Estimates, from a fitted model

For each compound: ML-estimated volume per atom [Å³]; ML-estimated melting point [K]; ML-estimated hardness [HV]; ML-estimated total thermal conductivity [W/(m K)]; ML-estimated Debye temperature θ_D [K]
Ca$_2$AlP$_3$H$_4$O$_{13}$: 10.0 1114 479 1.9 569
K$_2$MnGe$_3$Se$_8$: 28 867 146 0.9 172
PtSeF$_4$: 15.8 569 243 1.8 173
Cu$_{10}$In$_3$: 13.8 1153 352 110 275
NiSrPHO5: 11.0 1471 575 2.6 481
SnNbCl$_4$: 26 649 128 1.1 186
HfCe$_2$Na$_2$Ge$_2$SiO$_{12}$: 13.3 1814 795 2.3 433
TlSI: 33 622 47.3 0.52 113
DyCr$_2$: 17.7 1568 412 4.6 267
TiTl$_2$Cu$_2$S$_4$: 22 1099 224 0.76 214
LaAsSe: 25 1917 321 1.8 278
Sm2MnTe5Br2O13: 17.1 1134 295 1.1 245
MoP$_2$NBr$_{12}$: 31 382 92 0.8 120
LiP$_4$ClO$_6$: 15.8 627 331 3.2 315
Ti2CoH6S2O6: 10.9 802 286 1.7 405
VN$_{0.1}$C$_{1.9}$: 9.2 2208 2543 22 815
KBi$_4$Te$_6$: 35 885 74 0.8 150
Te$_3$AgBi$_2$Br (P2$_1$/m): 31 809 72 0.41 141
Ag$_2$CPSeClO$_4$: 17.1 697 172 0.61 183
Hf$_5$Bi$_3$: 23 1873 312 3.7 175
SnRh$_3$: 15.1 1763 355 21 314
Y$_2$Zn$_{15}$Ge$_2$: 16.5 1100 465 24 346
DyPdAu (F$\bar{4}$3m): 19.5 1681 322 34 210
AgSb$_2$F$_7$: 16.0 596 141 0.58 198
Li$_4$C$_6$S$_2$IN: 17.2 801 231 2.0 241
NCaGe2: 17.8 1211 533 16 360
LuCuIn$_5$O$_{10}$: 12.6 1915 968 4.1 400
Na$_2$Ag$_2$SnS$_4$: 23 944 134 0.58 207
GdMoClO$_4$: 17.4 1562 358 2.7 290
AlSeC2Cl3F6: 19.5 342 155 1.4 185
Ba$_7$Fe$_2$S$_{5.7}$O$_{0.3}$F$_8$: 21 1441 286 1.8 270
TeH$_6$B$_2$I$_2$: 18.3 454 112 1.5 143